Estimates, from a fitted model

Columns: ML-estimated modulus of elasticity [GPa]; ML-estimated Hill shear modulus [GPa]; ML-estimated ΔH_f [eV/atom]; ML-estimated Debye temperature [K]; ML-estimated hardness [GPa]
Ta<sub>1.22</sub>Ti<sub>6.78</sub>O<sub>0.02</sub>: 120 45.0 -0.01 310 2.6
Fe<sub>2.63</sub>Ge<sub>1.37</sub>N<sub>0.86</sub>: 175 66 -0.15 387 6.9
Sc<sub>6</sub>AlSiC<sub>4</sub>: 210 87 -0.79 639 10
Zr<sub>3</sub>Si<sub>0.4</sub>Ge<sub>0.6</sub>C<sub>2</sub>: 282 117 -1.00 560 5.7
Ba<sub>2</sub>YCu<sub>3</sub>Se<sub>7</sub>: 59 23.5 -1.22 216 2.0
HfNbV: 91 34.2 -0.06 208 3.6
Hf<sub>4</sub>HCO<sub>4</sub>: 257 103 -2.55 410 15
Ni<sub>1.04</sub>Sn<sub>1.6405</sub>Ga<sub>0.2895</sub>: 121 45.5 -0.27 278 4.9
cubic V<sub>2</sub>Ti<sub>2</sub>C<sub>3</sub>O (Fm-3m): 400 167 -1.23 822 21
Cu<sub>2</sub>InSc<sub>0.75</sub>Y<sub>0.25</sub>O<sub>4</sub>: 115 43.2 -2.02 384 5.4
CsBa<sub>3</sub>GeSbAs<sub>3</sub>: 40.8 16.3 -0.96 178 2.5
Pr<sub>0.76</sub>Hf<sub>0.24</sub>: 49.9 19.3 -0.07 160 0.70
O<sub>0.7</sub>Be<sub>0.3</sub>: 115 47.7 -1.70 699 6.4
Ta<sub>0.61</sub>Zr<sub>0.39</sub>B<sub>2</sub>: 543 227 -0.84 726 23
rhombohedral Ti<sub>6</sub>Cr<sub>2</sub>N<sub>6</sub>H (R-3): 383 154 -1.45 745 13
cubic Mn<sub>0.97</sub>Au<sub>0.03</sub> (Im-3m): 185 72 -0.04 413 5.6
C9H20Cl5N: 10.9 4.31 -0.24 242 1.0
Ir<sub>8</sub>W: 558 230 -0.16 408 4.9
IrC2N10F3: 22.3 9.1 0.07 233 2.5
Gd5Si2.45In0.55: 99 40.8 -0.75 254 4.1
Ti<sub>3</sub>Si<sub>0.3</sub>Ge<sub>0.7</sub>C<sub>2</sub>: 317 133 -0.90 730 3.1
AlV: 183 73 -0.26 537 4.1
Sr<sub>6</sub>HfCdMo<sub>2</sub>N<sub>10</sub>: 116 45.5 -1.03 351 6.9
Ni<sub>0.35</sub>Cu<sub>0.65</sub>: 161 58 0.00 377 2.7
V<sub>0.68</sub>Ta<sub>0.32</sub>: 126 47.2 -0.11 294 5.3
Zr<sub>4</sub>Bi<sub>2</sub>Rh: 125 47.2 -0.67 228 4.8
Au<sub>0.95</sub>Al<sub>0.05</sub>: 69 24.6 -0.03 152 1.7
H<sub>3</sub>Ta<sub>2</sub>C<sub>3</sub>Al<sub>2</sub>: 223 92 -0.36 490 7.8
Hf0.7Nb0.3B2: 556 246 -1.02 731 21
Ta<sub>2</sub>MnGa: 239 91 -0.23 337 8
La<sub>2</sub>TaNbO<sub>8</sub>: 152 59 -3.49 392 5.8
YbSi<sub>9</sub>Ir<sub>3</sub>Ru: 216 86 -0.63 411 11